Ti on top of SiGe(110); ML-r2SCAN; interface energy -1.27 J/m²
Pna21 CdP2(100) on Pm-3m KMnF3(110), fit 2; ML-r2SCAN+rVV10 with HSE06 band edges; valence offset (film less substrate) 1.67 eV